* Br1 Ca3 H5 (No. 63), (041) slab: ML-r²SCAN+rVV10 ionization energy 4.69 eV
* Al1 As1 In1 P1 (No. 24), (102) slab: ML-r²SCAN+rVV10 ionization energy 5.56 eV